Estimated by a model fitted to DFT

Task: estimate the estimated HSE06 result for the nearest-neighbour configuration of one Sn atom in place of a host Ge atom and an extra C atom between lattice sites in diamond-cubic Ge.
Answer: energy released by the reaction Sn_Ge(0) + C_i(+1) → Sn_Ge–C_i(+1) 0.22 eV

Task: estimate the ML-predicted HSE06 result for the Be_Cd substitutional defect next to La at a site normally held by Cd in zinc-blende CdTe [F-43m].
Answer: binding energy for Be_Cd(0) + La_Cd(+1) → Be_Cd–La_Cd(+1) 0.17 eV

Task: estimate the estimated HSE06 result for a complex of a P_Hf substitution and a V_Zr vacancy in HfZrO4 [Pc] (an ordered alloy).
Answer: binding energy of the neutral pair 3.9 eV

Task: estimate the ML-estimated HSE06 result for the C interstitial adjacent to Re occupying one Zr site in monoclinic ZrO2.
Answer: binding energy for Re_Zr(+3) + C_i(+4) → Re_Zr–C_i(+7) -2.01 eV

Q: What does ML-HSE06 give for a nearest-neighbor pair of the Ga vacancy and a Cd atom occupying a Ga site in zinc-blende GaAs?
A: The binding energy for all-neutral constituents is 0.84 eV.

Task: estimate the ML-predicted HSE06 result for N replacing an O atom paired with a Na atom at an interstitial site in hexagonal La2O3 [P-3m1].
Answer: stabilization energy of the pair in N_O(-1) + Na_i(+1) → N_O–Na_i(0) 0.28 eV

Q: What does ML-predicted HSE06 give for Zr at a site normally held by Si and one Fe atom in place of a host Si atom on neighbouring sites in β-Si3N4?
A: The binding energy, neutral complex from neutral partners is 0.33 eV.

Task: estimate the ML-predicted HSE06 result for the F_C substitutional defect immediately neighbouring substitutional B on the C site in 4H-SiC.
Answer: binding energy (positive if they attract) (B_C(-1) + F_C(+3) → B_C–F_C(+2)) 1.59 eV

Q: What does ML-HSE06 give for the S_O substitutional defect with a vacancy left by a missing Ge atom as its nearest neighbour in quartz-type GeO2?
A: The binding energy for E_F pinned at the conduction band's bottom is 1.49 eV.

Q: What does estimated HSE06 give for the As_C-Ni_i complex in cubic diamond (C)?
A: The binding energy (positive if they attract) (between neutral defects) is 2.64 eV.

Q: What does ML-estimated HSE06 give for a S_O substitution next to substitutional Sc on the Si sublattice in alpha-quartz SiO2?
A: The fixed-charge binding energy for S_O(+1) + Sc_Si(+1) → S_O–Sc_Si(+2) is 3.94 eV.

Q: What does ML-estimated HSE06 give for P on N's site next to interstitial Cu in α-GaN?
A: The binding energy (positive if they attract) (Fermi level at the valence band's top) is 0.16 eV.